Estimates for ideal, clean interfaces

rhombohedral PdCoO2(01-12) grown on orthorhombic LaYO3(001) / surrogate r2SCAN+rVV10 (remark: this method failed a lab check: work of separation) / work of separation (WoS): 1.73 J m-2
cubic Na2Se(110) grown on trigonal SrZn2P2(10-11) / surrogate r2SCAN+rVV10 / work of separation (WoS): 0.57 J m-2
Cr(110)–Si-ended V3Si(111) (A15 type) interface / surrogate r2SCAN+rVV10 (remark: this method has passed no lab check, and failed one on pairs that react) / interfacial cleavage energy: 3.93 J m-2
tetragonal Sn(110) grown on orthorhombic Sr2Sn(001) / surrogate r2SCAN+rVV10 (remark: this method failed a lab check: work of separation) / work of separation (WoS): 1.4 J m-2
orthorhombic Pd3S(111) grown on hexagonal NbN(10-10) / surrogate r2SCAN+rVV10 / work of separation (WoS): 1.88 J m-2
cubic LuPd(110) grown on cubic Ca3SnO(110) / surrogate r2SCAN+rVV10 (remark: this method failed a lab check: work of separation) / work of separation (WoS): 1.28 J m-2
hexagonal Nb2GaC(0001) grown on trigonal La2O3(0001) / surrogate r2SCAN+rVV10 (remark: this method failed a lab check: work of separation) / work of separation (WoS): 2.11 J m-2
F-43m HfPdSn(100) on P4/nmm LaCuOS(001) / surrogate r2SCAN+rVV10 / work of separation (WoS): 2.04 J m-2
trigonal SnSe2(0001) grown on hexagonal GaN(0001)A / surrogate r2SCAN+rVV10 / work of separation (WoS): 0.76 J m-2
Na(110)–La2SiO5(−101) (X1 oxyorthosilicate type) interface / surrogate r2SCAN+rVV10 (remark: this method failed a lab check: a work of adhesion's change between two substrates) / interfacial cleavage energy: 0.54 J m-2
hexagonal LaGa2(0001) grown on cubic YNi2(111) / surrogate r2SCAN+rVV10 / work of separation (WoS): 2.81 J m-2
tetragonal HfGeO4(112) grown on tetragonal ZrO2(101) / surrogate r2SCAN+rVV10 / work of separation (WoS): 3.19 J m-2
cubic LaMg(110) grown on cubic GaP(110) / surrogate r2SCAN+rVV10 (remark: this method failed a lab check: work of separation) / work of separation (WoS): 2.31 J m-2
Fm-3m PtIn2(110) on Pnma YF3(010) / surrogate r2SCAN+rVV10 (remark: this method failed a lab check: work of separation) / work of separation (WoS): 0.33 J m-2
R32 Ni3Se2(10-11) on P4/nmm LaOF(100) / surrogate r2SCAN+rVV10 (remark: this method failed a lab check: work of separation) / work of separation (WoS): 0.63 J m-2
tetragonal BaHBr(001) grown on orthorhombic BiCuS2(001) / surrogate r2SCAN+rVV10 / work of separation (WoS): 0.29 J m-2